Provenance: each value below was estimated by a machine-learned model emulating the named method, and none was calculated or measured. Some random noise has been added.

This section concerns substitutional Be on the Si site in the interfacial region of Hf5Ge3/Si(001) (remark: an idealized interface), whose segregation energy per atom (most stable interface position minus a position inside the semiconductor) in ML-estimated r2SCAN is -2.31 eV.
Property: work of separation (relaxed separated slabs minus the joined interface, per unit area, with the impurity on its preferred side); system: TiN(001) (rock salt structure) coated with Cu(111), with a sheet density of 1.4e15 B atoms per cm² at the boundary (remark: not checked against measurements); ML-estimated r2SCAN value: about 1.4 J/m².
Evaluating the association energy (energy released on pairing, with all species neutral) for the 1NN complex of Mg at a site normally held by Ge with the Au_i defect in quartz-type GeO2 with ML-estimated HSE06 gives 3.11 eV.
The predicted pairwise binding energy for the nearest-neighbour pair of interstitial Fe and one Sb atom in place of a host Ge atom in SiGe (remark: all defects neutral), using ML-estimated HSE06, is about 0.3 eV.
For the first-neighbour pair formed by interstitial Ti and N on the O sublattice in La2O3 (P-3m1), the pairing energy (isolated neutral defects minus neutral pair, positive if bound) at the ML-estimated HSE06 level of theory is about 4.5 eV.
We report the ML-estimated HSE06 binding energy (drop in energy from two distant neutral defects to one neutral pair) for Ca substituting for Ge paired with Ga substituting for Ge at nearest-neighbour distance in Ge (Fd-3m) as about 0.54 eV.
Turning to a single Zr interstitial and an extra H atom between lattice sites in adjacent positions in the silicon lattice (remark: all defects neutral), the ML-estimated HSE06 pair binding energy amounts to 1.6 eV.
Evaluating the defect-defect binding energy for an interstitial Ta atom directly beside one S atom in an interstitial position in α-Al2O3 (remark: all defects neutral) with ML-estimated HSE06 gives about 6.4 eV.
According to ML-estimated r2SCAN+rVV10, the work of separation after relaxation for Ag(001) bonded to TiC(001) (rock salt structure) with S at 13.4 atoms per nm² in between (remark: this method has passed no lab check, and failed one on pairs that react) equals 1.23 J/m².
Note on the complex formed when one Al atom in an interstitial position joins a vacancy decorated with two Sn on adjacent substitutional sites in Ge (remark: all defects neutral): stepwise interstitial binding energy with ML-estimated HSE06 is 4.3 eV.
